Properties predicted by machine learning (not first-principles results):

formula  symmetry  method  average electron effective mass [m_e]
TiZnAg2Se3S  I-4  ML-DFT-r2SCAN  1.4